# A fitted model's guesses for materials that may not exist

tetragonal lanthanum copper oxyselenide (001) surface [P4/nmm, no. 129], from the bulk band edges by ML-HSE06 => valence band maximum below the vacuum level 5.5 eV
monoclinic strontium tin technetium oxide (Sr₄Sn₁₁TcO₁₆) [Pm, no. 6] by ML-r2SCAN => modulus of elasticity in shear 22 GPa
Ag₃Sb/3C-SiC (001) interface by ML-r2SCAN => areal energy density of the interface 1.7 J m⁻²
PtGa₂/ZnO (101̄0) interface by ML-r2SCAN => areal energy density of the interface 0.9 J m⁻²